Surrogate-model predictions

sphalerite (ZnS), Cl_S-Ga_S complex
functional: ML-estimated HSE06
stabilization energy of the pair in Cl_S(+1) + Ga_S(+1) → Cl_S–Ga_S(+2): -0.13 eV

molybdenite (MoS2) (space group P63/mmc), Li_Mo-Se_S pair
functional: ML-HSE06
complex binding energy for total charge -3: 0.01 eV